Approximate values from a learned model

Calculations on the point defect Sc_Hf in Bi6HfO16P2 (C2, No. 5) with ML-HSE06 (remark: further charges may be stable) yield a transition level above valence band (0/-1) of 0.50 eV.
Calculations on the point defect V_P in Ge2P3Si (C2/m, No. 12) with ML-r²SCAN with HSE06 band edges (remark: further charges may be stable) yield a transition level above valence band (0/-1) of 0.45 eV.